P21/c Ca3WO6(10-1) on Fm-3m PbS(110) by ML-r2SCAN+rVV10 (remark: this method failed a lab check) -> ideal work of separation (W_sep) 0.92 J m-2
Tl6SnF12 [R-3], neutral Tl vacancy, Tl-rich by ML-r2SCAN+rVV10 -> defect formation energy 2.99 eV